Neural-network predictions for known or invented materials

monolayer PdSe2 on a Zr(0001) electrode; ML-r2SCAN+rVV10 with HSE06 band edges (remark: this method failed a lab check); electron barrier: 1.20 eV
monolayer MoTe2 on a HfTe2 electrode; ML-r2SCAN+rVV10 with HSE06 band edges (remark: this method failed a lab check); electron barrier: 1.10 eV
monolayer GeS on a Zr(10-10) electrode; ML-r2SCAN+rVV10 with HSE06 band edges (remark: this method failed a lab check); electron barrier: 1.16 eV
monolayer GaTe on a RhTe2 electrode; ML-r2SCAN+rVV10 with HSE06 band edges (remark: this method failed a lab check); electron barrier: 1.07 eV
monolayer h-BN on a ZrSiTe electrode; ML-r2SCAN+rVV10 with HSE06 band edges (remark: this method failed a lab check); electron barrier: 3.74 eV
monolayer PdSe2 on Mo(110); ML-r2SCAN+rVV10 with HSE06 band edges (remark: this method failed a lab check); electron barrier: 1.12 eV
monolayer GaSe on a Ti3C2Cl2 electrode; ML-r2SCAN+rVV10 with HSE06 band edges (remark: this method failed a lab check); electron barrier: 1.24 eV
monolayer PdSe2 on an Ir(111) electrode; ML-r2SCAN+rVV10 with HSE06 band edges (remark: this method failed a lab check); electron barrier: 1.06 eV
monolayer antimonene on a Cu(111) electrode; ML-r2SCAN+rVV10 with HSE06 band edges (remark: this method failed a lab check); electron barrier: 0.69 eV
monolayer MoTe2 on a NbN(100) electrode; ML-r2SCAN+rVV10 with HSE06 band edges (remark: this method failed a lab check); electron barrier: 0.32 eV
monolayer WSi2N4 on Ru(10-10); ML-r2SCAN+rVV10 with HSE06 band edges (remark: this method failed a lab check); electron barrier: 0.64 eV
monolayer WSi2N4 on Mo(110); ML-r2SCAN+rVV10 with HSE06 band edges (remark: this method failed a lab check); electron barrier: 0.34 eV
monolayer HfSe2 on an Au(110) electrode; ML-r2SCAN+rVV10 with HSE06 band edges (remark: this method failed a lab check); electron barrier: 0.23 eV
monolayer GeSe on a NiSi2(111) electrode; ML-r2SCAN+rVV10 with HSE06 band edges (remark: this method failed a lab check); electron barrier: 1.02 eV
monolayer BiOI on a Sc(0001) electrode; ML-r2SCAN+rVV10 with HSE06 band edges (remark: this method failed a lab check); electron barrier: -0.79 eV
monolayer PtSe2 on Os(0001); ML-r2SCAN+rVV10 with HSE06 band edges (remark: this method failed a lab check); electron barrier: 1.14 eV
monolayer WSe2 on a VTe2 electrode; ML-r2SCAN+rVV10 with HSE06 band edges (remark: this method failed a lab check); electron barrier: 1.30 eV
monolayer Bi2Se3 on a MoSi2(110) electrode; ML-r2SCAN+rVV10 with HSE06 band edges (remark: this method failed a lab check); electron barrier: -0.78 eV
monolayer WSe2 on an Au(110) electrode; ML-r2SCAN+rVV10 with HSE06 band edges (remark: this method failed a lab check); electron barrier: 0.72 eV
monolayer Bi2Se3 on a WSi2(110) electrode; ML-r2SCAN+rVV10 with HSE06 band edges (remark: this method failed a lab check); electron barrier: -0.74 eV
monolayer SnSe on Zr(0001); ML-r2SCAN+rVV10 with HSE06 band edges (remark: this method failed a lab check); electron barrier: 0.84 eV
monolayer WSSe (Se side down) on an Al(110) electrode; ML-r2SCAN+rVV10 with HSE06 band edges (remark: this method failed a lab check); electron barrier: 0.69 eV
monolayer SnSe2 on a TaS2 electrode; ML-r2SCAN+rVV10 with HSE06 band edges (remark: this method failed a lab check); electron barrier: 0.92 eV
monolayer PtTe2 on a Pt3Sn(111) electrode; ML-r2SCAN+rVV10 with HSE06 band edges (remark: this method failed a lab check); electron barrier: 0.86 eV